- NdTiSbO6 (P312): ML-r2SCAN shifted to the HSE06 gap Abbe value 32.4
- KTl2Zn2F7 (I4/mmm): ML-r2SCAN shifted to the HSE06 gap Abbe value 31.7
- RaCa3Ti4O12 (P4/mmm): ML-r2SCAN shifted to the HSE06 gap Abbe value 18.1
- C7H11BrTi2O2Se (P-1): ML-r2SCAN+rVV10 shifted to the HSE06 gap Abbe value 15.8
- In2MoO6 (P2/c): ML-r2SCAN shifted to the HSE06 gap Abbe value 14.2
- Mg3Mn6Ag6Br16Cl8 (Immm): ML-r2SCAN+U+rVV10 shifted to the HSE06 gap Abbe value 26.9
- K2Zn(TeO3)2 (R-3m): ML-r2SCAN shifted to the HSE06 gap Abbe value 28.7
- Rb3GdLa2O6 (P-3m1): ML-r2SCAN shifted to the HSE06 gap Abbe value 36.4
- C8H7BrO2Ru (P-1): ML-r2SCAN+rVV10 shifted to the HSE06 gap Abbe value 19.7
- C5H6AgN3O3 (P1): ML-r2SCAN+rVV10 shifted to the HSE06 gap Abbe value 23.8
- dibarium germanate (Fddd): ML-r2SCAN shifted to the HSE06 gap Abbe value 45.5
- MgZn3(CO3)4 (R32): ML-r2SCAN shifted to the HSE06 gap Abbe value 61.8
- Be2PdBr3Cl3 (P4/mmm): ML-r2SCAN shifted to the HSE06 gap Abbe value 12.2
- C21H21ClOs (R3): ML-r2SCAN+rVV10 shifted to the HSE06 gap Abbe value 22.2
- NaPrP2Se6 (P1): ML-r2SCAN shifted to the HSE06 gap Abbe value 9.6
- Rb2U(AsO4)2 (P-3): ML-r2SCAN+U shifted to the HSE06 gap Abbe value 47.9